radium bismuth vanadium oxide Ra2BiVO6 (Cmc21, no. 36); ML-DFT (r2SCAN); vibrational free energy (100 K): 49 meV/atom
palladium gallium arsenide Pd6GaAs (P4/mmm, no. 123); ML-DFT (r2SCAN); vibrational free energy (100 K): 19 meV/atom
SrNi3V2O8(OH)2 (R-3m, no. 166); ML-r2SCAN+U; vibrational free energy (100 K): 95 meV/atom
Zr2IN3 (Cmc21, no. 36); ML-DFT (r2SCAN); vibrational free energy (100 K): 60 meV/atom
ThZrGeS5 (Pca21, no. 29); ML-DFT (r2SCAN); vibrational free energy (100 K): 33 meV/atom
Bi4Te3Se3 (R3m, no. 160); ML-r2SCAN+rVV10; vibrational free energy (100 K): 6 meV/atom
As16O41 (P1, no. 1); ML-DFT (r2SCAN); vibrational free energy (100 K): 83 meV/atom
La6C2NSe3 (C2/m, no. 12); ML-DFT (r2SCAN); vibrational free energy (100 K): 25 meV/atom
SnP2Se7 (Cm, no. 8); ML-r2SCAN+U; vibrational free energy (100 K): 26 meV/atom
gadolinium tantalum molybdenum oxide Gd7TaMo6O31 (C2/c, no. 15); ML-DFT (r2SCAN); vibrational free energy (100 K): 66 meV/atom
HfZrSe2F4 (P2/m); ML-DFT (r2SCAN); vibrational free energy (100 K): 38 meV/atom
Sr3Ga3TaGe2O14 (C2); ML-DFT (r2SCAN); vibrational free energy (100 K): 65 meV/atom